Surrogate-model predictions for materials that may not exist (not simulated directly)

crystal  symmetry  method  electron mass (in the ab plane) [m_e]
Rb3CoF5  #140  ML-r2SCAN+U  22
Fr2Mg4Mn3Cl17  #162  ML-r2SCAN+U+rVV10  7
CaSb3O4F3  I4mm  ML-r2SCAN+rVV10  0.4
Cs2EuBr4  #139  ML-r2SCAN+rVV10  0.4
CaZr(PO4)2  #164  ML-r²SCAN  0.7
Nb2Ni2InBi  #122  ML-r²SCAN  0.6
Sr5Y8Mn4O21  #87  ML-r2SCAN+U  1.6
Ba8As4I3Cl  R-3m  ML-r2SCAN+rVV10  0.5
Fr2TeBr4O2  #139  ML-r2SCAN+rVV10  0.4
Tl3TeF8  I-42m  ML-r²SCAN  8
SrBiS2F  P4/nmm  ML-r2SCAN+rVV10  0.12
Sr4CuF10  R-3m  ML-r²SCAN  12
LiIn(CO3)2  #148  ML-r²SCAN  0.7
PtSeO  P3m1  ML-r2SCAN+rVV10  0.6
PbThTiO6  #163  ML-r²SCAN  0.9
BaZrF6  R-3m  ML-r²SCAN  7
In5BrCl4  I4/m  ML-r2SCAN+rVV10  0.5
praseodymium oxysulphide  #194  ML-r2SCAN+rVV10  0.7
Sr2BeZrS5  #166  ML-r²SCAN  0.5
AgHg2AlSe4  #82  ML-r2SCAN+rVV10  0.06
Rb3La2Br9  #167  ML-r2SCAN+rVV10  21
MgGeF4  P4/nmm  ML-r2SCAN+rVV10  0.5
CsBe2InF8  #166  ML-r²SCAN  0.8
LiSr2TcH6  P-3m1  ML-r²SCAN  1.3